A fitted model's guesses for known or invented materials (not first-principles results):

[ML-r²SCAN] tetragonal Zr6Sc2PtS3 (I4mm): bulk modulus = 118 GPa
[ML-r2SCAN+rVV10] tetragonal AgIn3P2Te2 (P-4m2): bulk modulus = 55 GPa
[ML-r²SCAN] tetragonal Ba3LaSc4 (P4/mmm): bulk modulus = 20.8 GPa
[ML-PBEsol] cubic CsPaO3 (Pm-3m): bulk modulus = 142 GPa
[ML-r²SCAN] orthorhombic CdTa2O6 (Pmn2_1): bulk modulus = 161 GPa
[ML-r²SCAN] orthorhombic TeMo3W2N8 (Pnma): bulk modulus = 115 GPa
[ML-r2SCAN+U] Na2LaFe4OsO12 (P21): bulk modulus = 157 GPa
[ML-r²SCAN] tetragonal LaFe5Si2Ni8B2 (I4/mcm): bulk modulus = 177 GPa